SiBi3Pt8 (R-3)
functional: ML-r2SCAN
width of hyperbolic range: 0.000 eV